Predictions of a model fitted to DFT (not calculations)

crystal; space group; system; functional; remark; result
Al alloyed with Y (T = 550 K); -; -; ML-r2SCAN; -; ΔG_seg at grain boundaries -0.93 eV
MnNbCo3Ge4; P21/c, No. 14; -; ML-r2SCAN; -; heat of formation -0.15 eV per atom
Y2ZrSiNi7Ge5; P-4m2, No. 115; -; ML-r2SCAN; -; heat of formation -0.66 eV per atom
monolayer PdS2 on ZrSiTe; -; -; ML-r2SCAN+rVV10; -; unrelaxed interfacial cleavage energy 0.27 J m-2
MnVB2N2; P4/nmm, No. 129; (001)-oriented surface; ML-PBEsol; -; vacuum work function 3.76 eV
TaNiFe; I4mm, No. 107; -; ML-r2SCAN; -; free-carrier plasma frequency 3.84 eV
Ce3V2N6; I4/mmm, No. 139; (110)-oriented surface; ML-r2SCAN; -; E_ads(F) from r2SCAN -2.49 eV
MgCdSn2O6; P-1; O migration by the vacancy mechanism, charge: -2, path: the easiest; ML-r2SCAN on a learned potential's paths; -; migration energy barrier 1.00 eV
film of PdSn on 4H-SiC(000-1); -; -; ML-r2SCAN with HSE06 band edges; this method failed a lab check; n-SBH 1.40 eV
ordered Si4CSe1.5S4.5; P-6c2, No. 188; -; ML-r2SCAN+rVV10; -; heat of formation -0.55 eV per atom
La6Ge3TeS2; C2/m; -; ML-r2SCAN+rVV10; -; heat of formation -1.65 eV per atom
CoMn2O5; Pm; Co migration by the vacancy mechanism, charge: 2, path: the easiest; ML-HSE06 on a learned potential's paths; -; migration energy barrier 1.49 eV
LaTe(100) on Cu2WS4(001); -; -; ML-r2SCAN+rVV10 with HSE06 band edges; this method failed a lab check; n-SBH 0.42 eV
amorphous Hf31.5P3.9O48.5N16.2; -; -; ML-r2SCAN; a learned potential made the glass; ε(0) 19.7
La3ScGa3Au; P4/mmm, No. 123; -; ML-PBEsol; -; intrinsic resistivity at 300 K 83 uOhm cm
Na2SnF6 (sodium hexafluorostannate); P-3m1, No. 164; F_i center; ML-HSE06; further charges may be stable; ε(1+/0) − Ev 1.29 eV
Rh3W on a SiO2 substrate; -; -; ML-r2SCAN; a learned potential made the glass; work of separation with slabs frozen at the interface geometry 0.66 J m-2
Fr2MnF4; I4/mmm; -; ML-r2SCAN+U+rVV10; -; modulus of elasticity in shear 16.5 GPa
Ta5C4; P-31m, No. 162; -; ML-r2SCAN; -; estimated energy gap 0.00 eV
ScGa4Al8; I4/mmm, No. 139; (301)-oriented surface; ML-r2SCAN; -; specific surface energy 0.78 J m-2
KH(100)/K2O(111) junction; -; -; ML-r2SCAN+rVV10 with HSE06 band edges; -; hole barrier from KH into K2O -0.97 eV
SrBa2Pt; Cmcm, No. 63; (010)-oriented surface; ML-r2SCAN; -; vacuum work function 2.40 eV
amorphous (Sn0.81Ge0.19)O2; -; -; ML-r2SCAN; a learned potential made the glass; ε(0) 13.8
Mn3CdGa4Cu4S16; P4122; (110) surface; ML-r2SCAN+rVV10; -; specific surface energy 0.65 J m-2
Nb0.7Fe0.3O2.2/Si interface; -; -; ML-r2SCAN with hybrid band edges; "a learned potential made the glass; this method failed a lab check"; conduction band offset (Nb0.7Fe0.3O2.2 minus Si) 0.29 eV
crystalline Hf3MoC4 on an Al2O3 substrate; -; -; ML-r2SCAN; "a learned potential made the glass; this method failed a lab check"; Φm,eff 3.91 eV
amorphous Se-Sb-As-Te (38 at.% Sb, 16 at.% As and 3 at.% Te, balance Se); -; -; ML-r2SCAN+rVV10; a learned potential made the glass; ΔEf -0.09 eV per atom
ordered Ta1.5Nb0.5Se; P4mm, No. 99; -; ML-r2SCAN+rVV10; -; free-carrier plasma frequency 3.23 eV
Sr2GeSe3; C2/c, No. 15; -; ML-r2SCAN+rVV10; -; heat of formation -1.62 eV per atom
K2NdCu3O7; C2, No. 5; -; ML-r2SCAN+U; -; modulus of elasticity in shear 27.4 GPa
film of LaGa2 on Cd2SeTe(001); -; -; ML-r2SCAN with HSE06 band edges; this method failed a lab check; n-SBH -0.31 eV
ZnZr on amorphous ZrO2; -; -; ML-r2SCAN; a learned potential made the glass; work of separation with slabs frozen at the interface geometry 3.14 J m-2